crystal & space group & system & method & remark & result \\
\hline
orthorhombic ScSeCl & #59 & - & ML-r²SCAN+rVV10 & - & enthalpy of formation -2.21 eV per atom \\
(NH4)2SrFe(CN)6 & P21/c & - & ML-r²SCAN+rVV10 & - & average electron effective mass 6.8 m_e \\
tetragonal Ba$_3$Ta$_2$S$_7$ (barium tantalum sulfide) & #139 & neutral Ba vacancy defect ($\mathrm{Vac_{Ba}}$), Ba-rich & ML-r²SCAN & - & defect formation energy 4.21 eV \\
amorphous La90Fe10 oxide & - & - & ML-r²SCAN+rVV10 & a learned potential made the glass & Young modulus 77 GPa \\
rhombohedral LiTaMoSe$_6$ (lithium tantalum molybdenum selenide) & #146 & - & ML-HSE06 & - & estimated band gap 0.93 eV \\
rhombohedral Cu$_3$ZnS$_3$Cl & #160 & - & ML-r²SCAN+D4 & - & estimated band gap 0.00 eV \\
Pd in Ta at 800 K & - & - & ML-r²SCAN & - & grain boundary segregation free energy -0.51 eV \\
tetragonal GaCrMoO$_6$ (gallium chromium molybdenum oxide) & #102 & (1 0 0) facet & ML-r²SCAN & - & surface formation energy 1.16 J/m² \\
monoclinic SrGe$_2$S$_3$ & #11 & - & ML-G0W0 with spin-orbit coupling & - & estimated band gap 2.02 eV \\
monoclinic TiV$_4$N$_4$ (titanium vanadium nitride) & #12 & - & ML-PBEsol & - & estimated band gap 0.00 eV \\
amorphous Ge17As18S48Se17 & - & - & ML-r²SCAN+D3 & a learned potential made the glass & estimated band gap (tail states excluded) 2.17 eV \\
triclinic TiCo$_2$P$_3$O$_{12}$ & #2 & - & ML-r²SCAN+U & - & average electron effective mass 25.8 m_e \\
trigonal CsHgScF$_6$ (cesium mercury scandium fluoride) & #149 & - & ML-r²SCAN & - & estimated band gap 4.02 eV \\
YGa2 on In2AsP(001) & - & - & ML-r²SCAN with HSE06 band edges & this method failed a lab check & n-type barrier height -0.24 eV \\
cubic Hf-Co-Zn compound HfCo$_4$Zn & #216 & neutral Zn vacancy defect ($\mathrm{Vac_{Zn}}$), Zn-rich & ML-r²SCAN & - & defect formation energy 1.80 eV \\
cubic Nb-Bi-W compound NbBiW & #216 & - & ML-r²SCAN & - & enthalpy of formation 0.26 eV per atom \\